Predictions of a model fitted to DFT for real and hypothetical materials

We ran ML-r2SCAN+rVV10 on the (210) surface of SrSe (F-43m) and found that its ionization energy is 4.75 eV.
When the HoHg (110) [Pm3̄m]/indium phosphide (110) [F4̄3m] interface is calculated with ML-r2SCAN+rVV10 (remark: this method failed a lab check), the work of separation per unit area is 1.85 J/m2.
When In0.6875Al0.3125P/GaAs0.3125Sb0.6875 on GaAs(001) is calculated with ML-HSE06 with spin–orbit coupling (remark: this method failed a lab check), the conduction band lineup (GaAs₀.₃₁₂₅Sb₀.₆₈₇₅ measured from In₀.₆₈₇₅Al₀.₃₁₂₅P) is -0.10 eV.
When Cl₄CsRb₂Tl (No. 10) is calculated with ML-r2SCAN+rVV10, the electron effective mass m* is 0.70 m_e.
We ran an ML model of a learned potential on amorphous As61Te13S26 and found that its density is 4.13 g/cc.
We ran ML-DFT (r2SCAN) on NbSc₃Zn₂ (No. 123) and found that its plasma frequency is 3.74 eV.
We ran ML-DFT (r2SCAN) on Ti2Rh12Sb7 (P-6) and found that its plasma frequency is 1.74 eV.
We ran ML-r2SCAN+rVV10 with HSE06 band edges on ScPt (110) [Pm3̄m] on calcium titanate (001) [Pnma] (remark: this method failed a lab check) and found that its n-type Schottky barrier is 0.22 eV.